Estimates for ideal, clean interfaces

estimated r2SCAN+rVV10 predicts that Im-3m W(111) on F-43m ZnS(110) (remark: this method failed a lab check: work of separation) has a work of separation (WoS) of 2.1 J m⁻².
estimated r2SCAN+rVV10 gives cubic YMg(110)/cubic ZnSe₂(110) (remark: this method failed a lab check: work of separation) a work of separation (WoS) of 3.3 J m⁻².
estimated r2SCAN+rVV10 gives Pm-3m HoMg(100) on Pm-3m KHgF3(110) (remark: this method failed a lab check: work of separation) a work of separation (WoS) of 5.2 J m⁻².
estimated r2SCAN+rVV10 predicts that cubic BaF₂(111)/cubic InAs(110) has a work of separation (WoS) of 0.3 J m⁻².
estimated r2SCAN+rVV10 gives the MoC(101̄0)/Al(111) interface (remark: this method has passed no lab check, and failed one on pairs that react) an interfacial cleavage energy of 3.4 J m⁻².
estimated r2SCAN+rVV10 gives tetragonal InGaSb₂(100) [zincblende (110)]/tetragonal HgCdTe₂(001) [zincblende (100)] a work of separation (WoS) of 0.4 J m⁻².
estimated r2SCAN+rVV10 gives anti-ThCr2Si2-type Gd₂BiO₂(103)/rhombohedral Ba₂BiSbO₆(112̄0) (remark: this method failed a lab check: work of separation) a work of separation (WoS) of 1.3 J m⁻².
estimated r2SCAN+rVV10 gives rhombohedral Ni₃S₂(213̄1)/cubic MgAu(111) a work of separation (WoS) of 1.4 J m⁻².
estimated r2SCAN+rVV10 gives monoclinic ZnWO₄(110)/tetragonal Cs₂HgO₂(001) a work of separation (WoS) of 0.5 J m⁻².
estimated r2SCAN+rVV10 predicts that oP₁₀-CrB₄(100)/antifluorite Na₂O(110) (remark: this method failed a lab check: work of separation) has a work of separation (WoS) of 2.7 J m⁻².
estimated r2SCAN+rVV10 gives cubic AlSb(110)/monoclinic Y₂Si₂O₇(010) a work of separation (WoS) of 0.4 J m⁻².
estimated r2SCAN+rVV10 predicts that Pm-3n Nb3Te(110) on Pnma Ni2Si(100) has a work of separation (WoS) of 4.9 J m⁻².